Machine-learning estimates, not calculations

| Compound | Space group | Case | Theory | Remark | Result |
|---|---|---|---|---|---|
| α-alumina | - | As–O complex (As$_{Al}$–O$_{i}$) | ML-HSE | shallow levels aren't counted | transition level above valence band (-2/-4) 6.69 eV |
| zinc-blende ZnS | - | interstitial As (As$_{i}$) diffusion, 1+ charge state | ML-predicted HSE | - | migration barrier 0.88 eV |
| ordered Hf$_{0.5}$Zr$_{0.5}$O$_{2}$ | Pc, No. 7 | Fe–Si complex (FeHf–SiHf), modeled as an ordered alloy | ML-predicted HSE | shallow levels aren't counted | transition level above valence band (-3/-4) 5.27 eV |
| 3C-silicon carbide | F$\bar{4}$3m, No. 216 | O–Pt complex (OC–PtC) | ML-estimated HSE | shallow levels aren't counted | transition level below conduction band (+2/+1) 1.27 eV |
| β-silicon nitride | - | La–Y complex (LaSi–YSi) | ML-estimated HSE | shallow levels aren't counted | transition level above valence band (+1/0) 0.55 eV |
| molybdenite (molybdenum disulfide) | P6$_{3}$/mmc, No. 194 | C–Mn complex (C$_{i}$–Mn$_{i}$) | estimated HSE | - | binding energy (positive if they attract) (between neutral defects) 1.94 eV |
| rutile TiO2 | P42/mnm | P on Ti's site next to interstitial Ni | surrogate HSE | - | binding energy (positive if they attract) (P_Ti(+1) + Ni_i(+1) → P_Ti–Ni_i(+2)) 0.32 eV |
| monoclinic zirconia | - | Cl–Se complex (ClO–SeO) | estimated HSE | shallow levels aren't counted | transition level above valence band (+3/+1) 1.65 eV |
| Ge | Fd-3m | Ru migration by the interstitial mechanism, diamond-cubic, charge 0 | ML-estimated r²SCAN | - | migration barrier 0.74 eV |
| β-gallium oxide | - | La–Zn complex (LaGa–ZnGa) | estimated HSE | - | binding energy (positive if they attract) (between neutral defects) 0.33 eV |
| c-indium oxide | - | Al–Mo complex (AlIn–MoIn) | ML-estimated HSE | shallow levels aren't counted | transition level above valence band (+2/+1) 2.43 eV |
| cubic Sc2O3 | Ia-3 | Ga on O's site next to interstitial K | ML-estimated HSE | - | binding energy (positive if they attract) (Ga_O(+5) + K_i(+1) → Ga_O–K_i(+6)) -0.86 eV |
| hafnium oxide | Pca2$_{1}$, No. 29 | F–S complex (FO–SO) | estimated HSE | - | binding energy (positive if they attract) (Fermi level at the conduction band's bottom) 0.69 eV |
| bixbyite yttrium oxide | - | interstitial B (B$_{i}$) diffusion, 3+ charge state | ML-estimated r²SCAN | - | migration barrier 2.06 eV |
| w-aluminum nitride | - | Mn–Ti complex (MnAl–TiAl) | surrogate HSE | - | binding energy (positive if they attract) (Mn_Al(+1) + Ti_Al(+1) → Mn_Al–Ti_Al(+2)) -0.42 eV |
| zircon-type hafnium silicate | - | Al–Ta complex (AlSi–TaHf) | ML-HSE | - | binding energy (positive if they attract) (Al_Si(-1) + Ta_Hf(+1) → Al_Si–Ta_Hf(0)) 0.51 eV |